Surrogate-model predictions

Task: estimate the surrogate r²SCAN+rVV10 result for R-3m CdCN2(01-12) on F-43m TiNiSn(110).
Answer: interfacial work of separation 1.64 J/m^2

Q: What does surrogate r²SCAN+rVV10 give for the rhombohedral Ni3Se2(10-11)/orthorhombic TiB(001) interface?
A: The interfacial work of separation is 3.02 J/m^2.

Q: What does surrogate r²SCAN+rVV10 give for the orthorhombic Ti6Ge5(011)/rhombohedral Ga2O3(10-11) interface (remark: this method failed a lab check: work of separation)?
A: The interfacial work of separation is 2.65 J/m^2.

Q: What does surrogate r²SCAN+rVV10 give for Ni(111) on YOF(0001) (rhombohedral oxyfluoride structure) (remark: this method failed a lab check: a work of adhesion's change between two substrates)?
A: The interfacial work of separation is 0.59 J/m^2.

Task: estimate the surrogate r²SCAN+rVV10 result for the orthorhombic W2C(101)/orthorhombic Ga(111) interface.
Answer: interfacial work of separation 3.59 J/m^2

Q: What does surrogate r²SCAN+rVV10 give for the hexagonal Nb5N6(0001)/cubic TiTc(100) interface?
A: The interfacial work of separation is 2.8 J/m^2.

Q: What does surrogate r²SCAN+rVV10 give for the cubic HfMo2(100)/orthorhombic YSi(001) interface?
A: The interfacial work of separation is 3.35 J/m^2.

Q: What does surrogate r²SCAN+rVV10 give for the cubic CoSi(100)/tetragonal ZrSiSe(001) interface?
A: The interfacial work of separation is 0.76 J/m^2.

Q: What does surrogate r²SCAN+rVV10 give for the hexagonal WN(0001)/cubic CaF2(110) interface (remark: this method failed a lab check: work of separation)?
A: The interfacial work of separation is 0.76 J/m^2.

Task: estimate the surrogate r²SCAN+rVV10 result for P63/mmc Pm(0001) on P63/mmc Zr2InN(0001).
Answer: interfacial work of separation 2.72 J/m^2

Task: estimate the surrogate r²SCAN+rVV10 result for the cubic Sr3SnO(100)/rhombohedral Bi2Te2Se(0001) interface (remark: this method failed a lab check: work of separation).
Answer: interfacial work of separation 1.1 J/m^2

Q: What does surrogate r²SCAN+rVV10 give for the tetragonal MnIr(101)/tetragonal NbGa3(001) interface?
A: The interfacial work of separation is 3.87 J/m^2.

Q: What does surrogate r²SCAN+rVV10 give for the cubic HfB12(100)/hexagonal C(0001) interface?
A: The interfacial work of separation is 0.33 J/m^2.

Task: estimate the surrogate r²SCAN+rVV10 result for Fd-3m SrPd2(100) on Pnma FeB(210).
Answer: interfacial work of separation 2.53 J/m^2

Task: estimate the surrogate r²SCAN+rVV10 result for Pm-3m YAg(110) on P3121 AlAsO4(01-12) (remark: this method failed a lab check: work of separation).
Answer: interfacial work of separation 2.72 J/m^2

Q: What does surrogate r²SCAN+rVV10 give for the hexagonal NbN(10-10)/trigonal SrZn2As2(0001) interface (remark: this method failed a lab check: work of separation)?
A: The interfacial work of separation is 0.78 J/m^2.

Task: estimate the surrogate r²SCAN+rVV10 result for the cubic VRh3(111)/cubic NiSi2(110) interface.
Answer: interfacial work of separation 4.25 J/m^2

Task: estimate the surrogate r²SCAN+rVV10 result for the Hf(0001)/WC-terminated W2C(110) (ζ-Fe2N structure) interface (remark: this method has passed no lab check, and failed one on pairs that react).
Answer: interfacial work of separation 5.26 J/m^2

Q: What does surrogate r²SCAN+rVV10 give for P6/mmm LaCu2(0001) on I4/mmm Bi2O2Se(101) (remark: this method failed a lab check: work of separation)?
A: The interfacial work of separation is 2.2 J/m^2.

Task: estimate the surrogate r²SCAN+rVV10 result for Pmmn CuTe(001) on F-43m CdTe(100) (remark: this method failed a lab check: work of separation).
Answer: interfacial work of separation 0.24 J/m^2

Q: What does surrogate r²SCAN+rVV10 give for Fm-3m CaSe(100) on P213 RuSi(100)?
A: The interfacial work of separation is 1.06 J/m^2.

Q: What does surrogate r²SCAN+rVV10 give for the hexagonal LiPd(10-10)/tetragonal CdSnP2(110) interface (remark: this method failed a lab check: work of separation)?
A: The interfacial work of separation is 2.19 J/m^2.

Q: What does surrogate r²SCAN+rVV10 give for the hexagonal Hf(0001)/cubic CaSe(100) interface (remark: this method failed a lab check: work of separation)?
A: The interfacial work of separation is 1.12 J/m^2.

Task: estimate the surrogate r²SCAN+rVV10 result for the cubic PdSb2(111)/cubic Mo(111) interface.
Answer: interfacial work of separation 4.05 J/m^2